Surrogate-model predictions

Formula & Method & Interfacial work of separation [J m-2] \\
\hline
F-43m indium phosphide (100)/I4/m barium calcium tungstate (110) interface & estimated r2SCAN+rVV10 & 1.3 \\